Estimates, from a fitted model

The ML-estimated volume per atom of Sr2NiSi2S6O takes the value 23 Å³/atom.
Worth remembering: Ta2Tl3AsSe11 has an ML-estimated atomic volume of 26 Å³.
AgGe shows an ML-estimated mean atomic volume of around 17.17 Å³.
The ML-estimated atomic volume of V2CuH4O8 is 10.11 Å³.
Room-temperature ML-estimated volume per atom of SrH4C6BrNO2: 12.6 Å³
Caption: Ca2Er3 unit cell. ML-estimated volume per atom: 35.4 Å³.
The ML-estimated volume per atom characteristic of NiIn2 is 18.68 Å^3.
Product: C7H10V0.3B1.7O5
ML-estimated atomic volume Ω: 10.20 Å³